A fitted model's guesses for possibly hypothetical materials (not first-principles results)

1. trigonal tin(II) oxide carbodiimide (P-31m): ML-r²SCAN E_coh 4.9 eV/atom
2. trigonal In3As2P (P3m1): ML-r2SCAN+rVV10 E_coh 3.3 eV/atom
3. Ag3MoI2Br6 (C2/m): ML-r2SCAN+rVV10 E_coh 2.7 eV/atom
4. tetragonal Li3Ag2AuGa6 (P4/mmm): ML-r2SCAN+rVV10 E_coh 2.9 eV/atom
5. orthorhombic Y7TcTe3Se7 (Pmm2): ML-r²SCAN E_coh 5.1 eV/atom
6. rhombohedral K9Ce9Th3Sn2Se27 (R-3m): ML-r2SCAN+rVV10 E_coh 4.8 eV/atom
7. orthorhombic Y2Fe17Co2Si4Ni16 (Immm): ML-r²SCAN E_coh 4.9 eV/atom
8. orthorhombic SeUO6 (Pnnm): ML-r2SCAN+rVV10 E_coh 5.1 eV/atom